Machine-learning estimates, not calculations

Task: estimate the ML-predicted r2SCAN+rVV10 result for hexagonal Tm(10-10) deposited on fcc Pt(111).
Answer: work of separation 5.24 J m-2

Q: What does ML-predicted r2SCAN+rVV10 give for a Ca(111)/ZnWO4(010) (wolframite structure) stack (remark: this method failed a lab check: a work of adhesion's change between two substrates)?
A: The work of separation is 1.88 J m-2.